Output of a DFT surrogate for known or invented materials (not simulated directly):

ML-r²SCAN+D4 run on Nb3SbSn2Te7 in Pnma finished: predicted band gap = 0.34 eV
ML-r²SCANh run on RbTcN2 in Cmce finished: predicted band gap = 0.60 eV